Machine-learning estimates, not calculations

formula  theory  remark  work of separation [J m⁻²]
vanadium nitride (100) on a ruthenium dioxide (110) substrate  ML-predicted r²SCAN+rVV10  -  2.14
P6/mmm YB2(10-11) on Fd-3m LuIr2(110)  ML-predicted r²SCAN+rVV10  -  3.5
praseodymium dihydride (111) on a silver copper sulfide (001) substrate  ML-predicted r²SCAN+rVV10  this method failed a lab check: work of separation  1.85
sodium selenide (110) on a titanium trisulfide (001) substrate  ML-predicted r²SCAN+rVV10  -  0.32
Mo5Ge3(110) on a dysprosium(0001) substrate  ML-predicted r²SCAN+rVV10  -  3.43
YCu5(10-10) on a dicalcium silicate (100) substrate  ML-predicted r²SCAN+rVV10  this method failed a lab check: work of separation  1.28
platinum(110) on a copper germanium telluride (010) substrate  ML-predicted r²SCAN+rVV10  -  2.34
Fm-3m TaC(100) on Im-3m Ra(100)  ML-predicted r²SCAN+rVV10  -  1.06
barium zirconate (100) on a zirconium triselenide (001) substrate  ML-predicted r²SCAN+rVV10  -  0.45
P63/mmc Hf(0001) on Pm-3m TbMg(110)  ML-predicted r²SCAN+rVV10  -  2.48
Ir4Si5(001) on a tetragonal barium titanate (100) substrate  ML-predicted r²SCAN+rVV10  this method failed a lab check: work of separation  2.09
ScPd3(111) on a CuAu3(100) substrate  ML-predicted r²SCAN+rVV10  -  3.19